Estimates for ideal, clean interfaces

According to surrogate r2SCAN+rVV10, Pm-3m K3OI(110) on Fm-3m SnTe(100) has a work of separation of 0.28 J/m².
According to surrogate r2SCAN+rVV10, a tetragonal TiAl3 (101)/wurtz-stannite Cu2CdSiS4 (010) stack (remark: this method failed a lab check: work of separation) has a work of separation of 1.66 J/m².
At the surrogate r2SCAN+rVV10 level, a rhombohedral Ti5Al2C3 (0001)/rhombohedral RbHoS2 (0001) stack (remark: this method failed a lab check: work of separation) shows a work of separation of 0.34 J/m².
According to surrogate r2SCAN+rVV10, MgF2 (110) with a RuAl (110) overlayer (remark: this method failed a lab check: a work of adhesion's change between two substrates) has a work of separation of 0.62 J/m².
At the surrogate r2SCAN+rVV10 level, a bcc Ra (100)/trigonal SrZn2P2 (0001) stack (remark: this method failed a lab check: work of separation) shows a work of separation of 0.91 J/m².
According to surrogate r2SCAN+rVV10, a hexagonal CuS (0001)/emplectite BiCuS2 (001) stack (remark: this method failed a lab check: work of separation) has a work of separation of 0.95 J/m².
According to surrogate r2SCAN+rVV10, a fcc Al (110)/orthorhombic ScAlO3 (100) stack (remark: this method failed a lab check: work of separation) has a work of separation of 1.66 J/m².
At the surrogate r2SCAN+rVV10 level, Immm V3B4(110) on Pm-3m ScAl3(100) shows a work of separation of 3.25 J/m².